Estimates for ideal, clean interfaces

Ti(0001) on ZrO2(−111) (baddeleyite structure) | surrogate r²SCAN+rVV10 (remark: this method failed a lab check: a work of adhesion's change between two substrates) | work of interfacial separation per unit area: 2.57 J/m²
LaRh(010) (Cmcm)/Ca4As2O(001) (I4/mmm) | surrogate r²SCAN+rVV10 (remark: this method failed a lab check: work of separation) | interface separation energy: 0.93 J/m²